Estimated by a model fitted to DFT

When interstitial Mo diffusion in tetragonal zirconium oxide (neutral) is calculated with estimated r2SCAN, the migration barrier is 1.91 eV.
When interstitial Te diffusion in hexagonal lanthanum(III) oxide (+2 charge state) is calculated with surrogate r2SCAN, the migration barrier is 1.09 eV.
We ran estimated HSE06 on interstitial Co next to interstitial Co in 2H-MoS2 (space group P63/mmc) and found that its binding energy (positive if they attract) (between neutral defects) is 0.34 eV.
When the Re-vacancy pair (Re_Zn–V_S) in zinc-blende ZnS (space group F-43m) is calculated with ML-estimated HSE06, the binding energy (positive if they attract) (Re_Zn(-1) + v_S(0) → Re_Zn–v_S(-1)) is 1.59 eV.
We ran ML-predicted HSE06 on the As-Cu pair (As_O–Cu_i) in baddeleyite-type hafnium dioxide (remark: shallow levels aren't counted) and found that its transition level above valence band (+6/+5) is 1.41 eV.
When As on Ge's site next to Zn on Ge's site in diamond-cubic Ge (space group Fd-3m) is calculated with ML-estimated HSE06, the binding energy (positive if they attract) (As_Ge(+1) + Zn_Ge(-2) → As_Ge–Zn_Ge(-1)) is 0.87 eV.
We ran ML-estimated HSE06 on As on Si's site next to interstitial Cu in diamond cubic Si (space group Fd-3m) and found that its binding energy (positive if they attract) (Fermi level at the valence band's top) is -0.42 eV.
We ran estimated HSE06 on La on In's site next to S on O's site in bixbyite In2O3 (space group Ia-3) (remark: shallow levels aren't counted) and found that its transition level above valence band (+2/0) is 1.68 eV.